Estimated by a model fitted to DFT

* monoclinic CuAl(11-2) grown on hexagonal NbSe2(0001): estimated r2SCAN+rVV10 work per unit area to separate the interface into two free surfaces 1.2 J m⁻²
* hexagonal TaS2(0001) grown on orthorhombic NiSi(001): estimated r2SCAN+rVV10 work per unit area to separate the interface into two free surfaces 1.3 J m⁻²